ML estimates for real and hypothetical materials.

formula & symmetry & system & method & result \\
\hline
Ag6NbVS8 & P-4m2 & at 300 K & ML-r2SCAN+rVV10 & isotope-pure lattice thermal conductivity (LTC) 1.36 W/(m K) \\
Hg2Sn3In12S27 & Pc & at 300 K & ML-r2SCAN+rVV10 & isotope-pure lattice thermal conductivity (LTC) 0.79 W/(m K) \\
weberite-type Na2Te2O7 & - & - & ML-DFT-r2SCAN & Tr(κ_L)/3 of the isotopically pure material at 300 K (BTE, r2SCAN functional) 3.15 W/(m K) \\
LaSbSiO6 & P312 & temperature: 300 & ML-DFT-r2SCAN & Tr(κ_L)/3 of the isotopically pure material at 300 K (BTE, r2SCAN functional) 9.2 W/(m K) \\
Mg2Li2NaTlSi2S8 & P-4 & temperature: 300 & ML-r2SCAN+rVV10 & Tr(κ_L)/3 of the isotopically pure material at 300 K (BTE, r2SCAN functional) 0.69 W/(m K) \\
Ag2ZnGeSe4 & I-4 & at 300 K & ML-r2SCAN+rVV10 & isotope-pure lattice thermal conductivity (LTC) 0.50 W/(m K) \\
SrHf4P6O24 & R-3 & at 300 K & ML-DFT-r2SCAN & isotope-pure lattice thermal conductivity (LTC) 0.94 W/(m K) \\
ordered Cd3.5Hg1.5Te3Se3S & I-42m & at 300 K & ML-r2SCAN+rVV10 & isotope-pure lattice thermal conductivity (LTC) 0.60 W/(m K) \\